Estimates for ideal, clean interfaces

Compound & Functional & Remark & Work of separation [J/m²] \\
\hline
hexagonal SrAgP(0001)/cubic GaSb(111)A & estimated r2SCAN+rVV10 & - & 1.48 \\
orthorhombic CoGe$_2$(110)/rock-salt MgO(100) & estimated r2SCAN+rVV10 & this method failed a lab check: work of separation & 0.81 \\
hexagonal C(0001)/ferroelectric orthorhombic ZrO$_2$(100) & estimated r2SCAN+rVV10 & this method failed a lab check: work of separation & 0.36 \\
413 MAX phase AlTi$_4$N$_3$(0001)/M-LiTa$_3$O$_8$(110) & estimated r2SCAN+rVV10 & this method failed a lab check: work of separation & 2.62 \\
tetragonal Hf$_2$Ge(112)/tetragonal YSi$_2$(103) & estimated r2SCAN+rVV10 & - & 2.71 \\
cubic FeCo(110)/cubic CdS(110) & estimated r2SCAN+rVV10 & this method failed a lab check: work of separation & 1.89 \\
orthorhombic YGe(111)/rock-salt MgO(100) & estimated r2SCAN+rVV10 & this method failed a lab check: work of separation & 0.68 \\
L12 HfIr$_3$(100)/orthorhombic Ru$_2$Si(001) & estimated r2SCAN+rVV10 & - & 4.89 \\
Pnma SrSnO3(001) on P-4m2 AlInAs2(100) [zincblende (110)] & estimated r2SCAN+rVV10 & - & 1.97 \\
hexagonal Ru(0001)/pyrite-type PdSb$_2$(111) & estimated r2SCAN+rVV10 & - & 2.88 \\
monoclinic Ni$_3$Sn$_4$(100)/orthorhombic La$_3$TaO$_7$(001) & estimated r2SCAN+rVV10 & this method failed a lab check: work of separation & 1.17 \\
NiAl(110)/LaScO$_3$(001) & estimated r2SCAN+rVV10 & this method failed a lab check: a work of adhesion's change between two substrates & 1.49 \\